# Learned estimates of DFT results

Calculations on Ba2Si3Pt2Rh2 in P-3m1 with ML-r²SCAN yield an electrical resistivity times electron MFP of 17.8 ×10⁻¹⁶ Ω m².
Calculations on Cu2MgSrGe2 in P-3m1 with ML-r²SCAN yield an electrical resistivity times electron MFP of 15.3 ×10⁻¹⁶ Ω m².
With ML-r²SCAN, we obtain for AlIn2Rh9 in P4/mmm an electrical resistivity times electron MFP of 9.0 ×10⁻¹⁶ Ω m².
Calculations on Y3Ni2Al5 in P4/mbm with ML-r²SCAN yield an electrical resistivity times electron MFP of 28.4 ×10⁻¹⁶ Ω m².
Calculations on ZnLaCaO in F-43m with ML-r²SCAN yield an electrical resistivity times electron MFP of 18.2 ×10⁻¹⁶ Ω m².
Calculations on Zn4InCd in Pmmn with ML-r²SCAN yield an electrical resistivity times electron MFP of 9.8 ×10⁻¹⁶ Ω m².
With ML-r²SCAN, we obtain for Rh3NiSe6 in C2221 an electrical resistivity times electron MFP of 37.0 ×10⁻¹⁶ Ω m².
With ML-r2SCAN+U, we obtain for MnMgSbO6 in P42nm an electrical resistivity times electron MFP of 70 ×10⁻¹⁶ Ω m².